Predictions of a model fitted to DFT (not simulated directly):

Hf3NaN4(21-30) surface (P63mc) by ML-BEEF-vdW, on RPBE's structures -> ΔE_ads of O* (DFT, BEEF-vdW) -1.70 eV
SnAl2NiRu4(100) surface (P4/mmm) by ML-RPBE -> RPBE adsorption energy of H -0.55 eV